Estimates, from a fitted model

compound | ML-estimated bandgap [eV]
EuCr2Te4: 0.43
La2.25Y0.75LuSe6: 1.32
lithium tetraselenophosphate: 2.52
KCo2BiO5: 1.05
Sr3Gd2P4S16: 3.26
Cs2Ga6Ge0.75Si2.25Te14: 1.41
Hf0.7Zr0.3O2: 5.25
TlRbTe2: 0.82